Neither calculated nor measured, every value below is a machine-learned model's estimate of what the named method would find. Some random noise has been added.

What does estimated HSE06 give for the pair dissociation energy (energy needed to split the neutral pair into isolated neutral defects) of Mg at a site normally held by Si and a single Sb atom replacing Ge on neighbouring sites in SiGe, ordered as zinc blende (the real alloy is random)? 1.9 eV.
The estimated HSE06 result for the binding energy (separated minus paired, all defects neutral) of substitutional Pd on the Hf site as a nearest neighbour of C at a site normally held by O in polar orthorhombic HfO2 is 2.1 eV.
Checked the estimated HSE06 binding energy (separated minus paired, all defects neutral) for a complex of In substituting for Al and one Te atom in place of a host N atom at nearest-neighbour separation in wurtzite AlN and got about 0.6 eV.
If estimated r2SCAN is used for In(101)/B-ended Mo2B(001) (CuAl2 structure) with O at a coverage of 1.05 ML between film and substrate (remark: not checked against measurements), the resulting relaxed adhesion energy (work per area to split the interface, minimized over which surface keeps the impurity) is 0.44 J/m².
Estimated best-site segregation energy for Pd3P on SiGe(001) with Ti at an interstitial site at the interface (remark: an idealized interface) (estimated r2SCAN): -1.9 eV.
For Cu(111) deposited over O at a coverage of 0.25 ML on Sr-ended orthorhombic perovskite-type SrZrO3(101) (remark: this method failed a lab check: a work of adhesion's change between two substrates), estimated r2SCAN+rVV10 gives the relaxed work of separation (impurity left on the energetically preferred surface) as 1.1 J/m².
The estimated HSE06 neutral-state binding energy for a single Li atom replacing Ti and one Cr atom in place of a host Ti atom in adjacent positions in the anatase TiO2 lattice is about 1.2 eV.
For the incremental binding energy (separate cluster and interstitial minus the combined complex, all neutral) of interstitial Ru added to a monovacancy with one Zn substituted in its first shell in silicon, estimated HSE06 yields about 3.8 eV.
Estimated HSE06 | the nearest-neighbour pair of Sc at a site normally held by Ti and Sb on the O sublattice in rutile TiO2 | defect-pair binding energy (all species neutral, positive for attraction) | 1.9 eV
Within estimated r2SCAN, the segregation energy (minimum dopant energy over interface sites minus its energy within the semiconductor) for the Au_i defect at the plane of contact between V3Rh and SiGe(001) (remark: an idealized interface) comes to -3.3 eV.
The relaxed interfacial work of separation obtained with estimated r2SCAN for CuPd(110) in contact with HfO2(101) (tetragonal zirconia structure) across an interface containing 5.6e14 O atoms per square centimetre (remark: not checked against measurements) is about 0.6 J/m2.
In the case of the interface between In(101) and La2SiO5(-101) (X1 oxyorthosilicate structure) containing O at a coverage of 0.50 ML (remark: not checked against measurements), the work of separation from estimated r2SCAN is about 0.7 J/m².
At the estimated HSE06 level, the neutral binding energy (referenced to the two isolated neutral defects, positive if pairing is favoured) for CeO2 containing one Si atom in place of a host O atom and the Li interstitial as nearest neighbours is about 1.42 eV.
The short answer is that the estimated r2SCAN interfacial segregation energy for an interface between amorphous Y0.6B0.4O1.5 and Si(001) containing an interstitial B atom (remark: an idealized interface; a learned potential made the glass) is about -0.7 eV.
The film-substrate work of separation (including relaxation, with the impurity remaining on the surface where it is more stable) that estimated r2SCAN assigns to Cd(0001) on NiGe(111) (MnP structure) with H at a coverage of 0.82 ML trapped beneath the film (remark: not checked against measurements) is 0.4 J/m2.
The estimated HSE06 data give the binding energy (separated minus paired, all defects neutral) for P on the Se sublattice with Li substituting for Mo as its nearest neighbour in monolayer MoSe2 as 0.9 eV.
Estimated HSE06 predicts the defect-pair binding energy (all species neutral, positive for attraction) for Bi substituting for Cu and a single Li interstitial in adjacent positions in the Cu2O lattice to be 0.8 eV.
